crystal, space group, system, theory, result
CuAu(101)/fluorite-type BaF2(111) interface, -, -, ML-r2SCAN+rVV10 with HSE06 band edges, n-type Schottky barrier height 3.8 eV
monoclinic SnPt2K2, "C2/c, monoclinic", "neutral vacant Pt site, Pt-rich conditions", ML-r²SCAN, formation energy E_f 1.2 eV